Compound & Symmetry & System & Functional & Remark & Result \\
\hline
AsBi$_{2}$Ca$_{6}$P & P2$_{1}$/c, no. 14 & O-on-As substitution & ML-HSE06 & further charges may be stable & (0/+1) thermodynamic transition level above the valence band edge 1.38 eV \\
CoGe$_{2}$La$_{5}$ & Pnma, no. 62 & - & ML-r2SCAN & - & formation energy from the elements -0.58 eV/atom \\
Mo$_{3}$Ga(110) (Pm-3n)/CuAl(11-2) (C2/m) junction, fit 3 & - & - & ML-r2SCAN+rVV10 & this method failed a lab check & work of interfacial separation 4.53 J/m² \\
β-Ga2O3/β-Al1.25Ga0.75O3 on β-Al1.5Ga0.5O3(010) & - & - & an ML model of a dielectric-dependent hybrid+SOC & this method failed a lab check & ΔE$_{v}$ (first layer relative to the second layer) 0.09 eV \\
Ag2MgHfO4 & C2/m & Mg and Hf on each other's sites, charge: 0 & ML-r2SCAN & - & energy cost of swapping two nearby atoms 0.68 eV \\
amorphous SiO2/HfO2 with an oxide layer of Tm, at 3.6×10¹⁴ cations/cm² & - & - & ML-r2SCAN & a learned potential made the glass; this method failed a lab check; the HfO2 is largely crystalline & ΔVt -0.244 V \\
LiNbO$_{3}$ & P-1, no. 2 & (100) facet & ML-r2SCAN & - & E$_{vac}$ − E$_{VBM}$ 7.15 eV \\
B$_{4}$Fr$_{2}$O$_{9}$Si & C2, no. 5 & - & ML-HSE06 & - & estimated band gap 6.12 eV \\
amorphous HfO$_{2}$-TiO$_{2}$-Ta$_{2}$O$_{5}$ (molar ratio 57.8:35.3:7) & - & - & ML-r2SCAN+rVV10 & a learned potential made the glass & ΔE$_{form}$ -3.49 eV/atom \\
As$_{3}$In$_{4}$P & Pmm2, no. 25 & S-on-P substitution & ML-HSE06 & further charges may be stable & (0/+1) thermodynamic transition level above the valence band edge 0.65 eV \\
CuLaY & R-3m, no. 166 & - & ML-r2SCAN+rVV10 & - & B$_{0}$ 43.2 GPa \\
KYbCl4 & I41/a & - & ML-r2SCAN & without LO-TO splitting & highest-frequency Γ mode without LO–TO splitting 253 cm⁻¹ \\
PdSb$_{2}$/AlGaN$_{2}$(000-1) contact & - & - & ML-r2SCAN & - & specific interface energy γ$_{i}$ 2.25 J/m² \\
LuNaO$_{2}$ & R-3m, no. 166 & at T = 300 K & ML-r2SCAN & - & isotope-pure lattice thermal conductivity (LTC) 10.4 W/(m K) \\
Ir(001) on an ilmenite-type ZnTiO$_{3}$(0001) substrate & - & - & ML-r2SCAN+rVV10 with HSE06 band edges & - & electron barrier height 2.30 eV \\
GeLu$_{2}$STe$_{4}$ & R-3m, no. 166 & - & ML-r2SCAN+rVV10 & without LO-TO splitting & highest-frequency Γ mode without LO–TO splitting 255 cm⁻¹ \\
Al$_{2}$GeO$_{5}$ & P-1, no. 2 & (001) facet, from the bulk band edges & ML-r2SCAN+U & - & E$_{vac}$ − E$_{VBM}$ 7.87 eV \\
Ti$_{3}$SiC$_{2}$/Ga$_{2}$AsSb(001) contact & - & - & ML-r2SCAN with HSE06 band edges & this method failed a lab check & electron barrier height 0.01 eV \\
Ga$_{2}$O$_{4}$Sr & P2$_{1}$/c, no. 14 & N-on-O substitution & an ML model of the study of a defect (r2SCAN, against HSE06's band edges) & further charges may be stable & E$_{form}$ (mid-gap Fermi level, growth conditions favoring the defect) 2.23 eV \\
amorphous Ge26S74 & - & - & an ML model of a learned potential & - & density 2.27 g/cm^3 \\
Ge$_{6}$MnSe$_{8}$ & F-43m, no. 216 & - & ML-HSE06 with spin-orbit coupling where it matters, over all directions & - & electron effective mass m* 0.41 m0 \\
CsGaSiO4 & P31c & - & ML-HSE06 & - & estimated band gap 5.90 eV \\
film of crystalline SrN on a-HfO$_{2}$ & - & - & ML-r2SCAN & a learned potential made the glass; this method failed a lab check & EWF 3.50 eV \\
CCeCl$_{7}$Th$_{2}$ & P2$_{1}$/c, no. 14 & neutral vacancy on the Cl sublattice, at the Cl-rich extreme & ML-r2SCAN+rVV10 & - & formation energy 4.24 eV \\
BaBeGeO$_{4}$ & P2$_{1}$/c, no. 14 & at T = 300 K & ML-r2SCAN & - & isotope-pure lattice thermal conductivity (LTC) 2.32 W/(m K) \\
amorphous S$_{38}$Se$_{31}$Si$_{17}$As$_{14}$ & - & - & an ML model of a learned potential & - & density 2.77 g/cm^3 \\
MgO$_{3}$Ti & R-3, no. 148 & H interstitial defect & ML-DD-RSH-CAM & further charges may be stable & (−1/0) thermodynamic transition level above the valence band edge 5.73 eV \\
MoIr3 on AlN(10-10) & - & - & ML-r2SCAN with HSE06 band edges & this method failed a lab check & electron barrier height 3.06 eV \\
Cr$_{2}$LiSe$_{6}$Ti & P-3m1, no. 164 & neutral vacancy on the Se sublattice, at the Se-rich extreme & ML-r2SCAN+rVV10 & - & formation energy 1.36 eV \\
Ge$_{4}$Ni$_{2}$O$_{12}$Zr & P4/nbm, no. 125 & - & ML-r2SCAN+U & - & hole mass 6.3 m0 \\
Zn2ZrO4 & Cmmm & Zn on Zr's site, in the growth that favours it most & ML-r2SCAN with HSE06 band edges & further charges may be stable & energy of defect formation with the Fermi level at the gap centre 1.47 eV \\
TmAs & Fm-3m & - & ML-PBEsol+SOC & - & room-temperature resistivity 24.1 μΩ-cm \\